{"compound": "GdPtTaO6", "space_group": "#146", "method": "ML-r²SCAN", "predicted energy band gap [eV]": 2.1}